These calculated values have been blurred a little, so none is exact

approximate HSE06 predicts that calcium replacing an aluminum atom paired with substitutional titanium on the aluminum sublattice in alpha-Al2O3 (R-3c) has a neutral binding energy of 3.81 eV.

approximate HSE06 gives La on Hf's site next to N on O's site in monoclinic HfO2 (P21/c) (remark: La_Hf–N_O(+1) has rearranged away from the named sites; the host may rearrange around La_Hf–N_O(+1)) a defect-pair binding energy for La_Hf(-1) + N_O(+2) → La_Hf–N_O(+1) of 1.55 eV.

approximate HSE06 predicts that a complex of a vacant Si site and N substituting for C at nearest-neighbour separation in 4H-SiC (remark: N_C–v_Si can rearrange into a lower defect) has a +1/0 level, VBM-referenced of 0.51 eV.